ML estimates (not calculations)

RbGaAs2O7 in P-1
functional: ML-r²SCAN shifted to the HSE06 gap
onset of direct absorption at 10 per μm: 6.25 eV

Rb3V2Zn5F21 in R3m, at 300 K
functional: ML-r²SCAN+U
lattice thermal conductivity in 100 nm grains: 0.88 W/(m K)

ZrSc5Ti2Ag5Pt2 in P4/mmm
functional: ML-r2SCAN
states at Fermi level with spin-orbit coupling: 0.68 per eV per atom

TaVPd6 in Cmmm
functional: ML-r2SCAN
colour CIELAB (L*): 81.2